Estimated by a model fitted to DFT

ML-estimated r²SCAN+rVV10 predicts that a film of cubic GaP(110) on tetragonal ZnGeP$_2$(101) has a work of separation W$_{sep}$ of 0.96 J/m2.

ML-estimated r²SCAN+rVV10 gives a film of hexagonal PdTe(10$\bar{1}$0) on cubic Rh(111) a work of separation W$_{sep}$ of 2.34 J/m2.

ML-estimated r²SCAN+rVV10 gives P-3m1 Ti2O(01-11) on P-3m1 Ge2As2Te5(0001) (remark: this method failed a lab check: work of separation) a work of separation W$_{sep}$ of 1.54 J/m2.

ML-estimated r²SCAN+rVV10 predicts that a film of hexagonal Zn(0001) on orthorhombic ZnO$_2$H$_2$(001) (remark: this method failed a lab check: work of separation) has a work of separation W$_{sep}$ of 0.81 J/m2.

ML-estimated r²SCAN+rVV10 predicts that tetragonal Sr4As2O(001)/tetragonal K2PtCl4(001) has a work of separation W$_{sep}$ of 0.47 J/m2.

ML-estimated r²SCAN+rVV10 gives a film of cubic ScF$_3$(110) on orthorhombic PdSe$_2$(001) a work of separation W$_{sep}$ of 0.2 J/m2.

ML-estimated r²SCAN+rVV10 gives a film of tetragonal Ni$_2$B(101) on tetragonal La$_2$O$_2$Te(102) (remark: this method failed a lab check: work of separation) a work of separation W$_{sep}$ of 1.25 J/m2.

ML-estimated r²SCAN+rVV10 gives a film of hexagonal MnBi(10$\bar{1}$0) on tetragonal Ti$_4$O$_5$(101) a work of separation W$_{sep}$ of 1.89 J/m2.

ML-estimated r²SCAN+rVV10 predicts that a film of cubic YZn(100) on orthorhombic Mg$_2$SiO$_4$(100) (remark: this method failed a lab check: work of separation) has a work of separation W$_{sep}$ of 1.26 J/m2.

ML-estimated r²SCAN+rVV10 predicts that a film of orthorhombic BaPd(111) on cubic HfN(100) has a work of separation W$_{sep}$ of 1.34 J/m2.

ML-estimated r²SCAN+rVV10 predicts that a film of hexagonal TaSi$_2$(10$\bar{1}$0) on tetragonal Y$_2$BiO$_2$(101) has a work of separation W$_{sep}$ of 1.64 J/m2.

ML-estimated r²SCAN+rVV10 gives a film of cubic YH$_2$(111) on trigonal Ba$_5$Nb$_4$O$_{15}$(0001) (remark: this method failed a lab check: work of separation) a work of separation W$_{sep}$ of 0.73 J/m2.

ML-estimated r²SCAN+rVV10 predicts that a film of cubic Pd(110) on hexagonal NbAu$_2$(10$\bar{1}$1) has a work of separation W$_{sep}$ of 3.85 J/m2.

ML-estimated r²SCAN+rVV10 predicts that Al-terminated Ti$_2$AlN(0001) covered by Na(110) (remark: this method has passed no lab check, and failed one on pairs that react) has a work of separation W$_{sep}$ of 0.92 J/m2.

ML-estimated r²SCAN+rVV10 gives a film of cubic MgIn$_2$S$_4$(100) on orthorhombic CoAsS(010) a work of separation W$_{sep}$ of 0.67 J/m2.

ML-estimated r²SCAN+rVV10 gives a film of hexagonal TiB$_2$(10$\bar{1}$1) on orthorhombic Pd$_3$S(111) a work of separation W$_{sep}$ of 3.26 J/m2.